- interface between Zn(0001) and tetragonal zirconia-type HfO$_2$(001): ML-r2SCAN+rVV10 with HSE06 band edges Schottky barrier to the conduction band 1.29 eV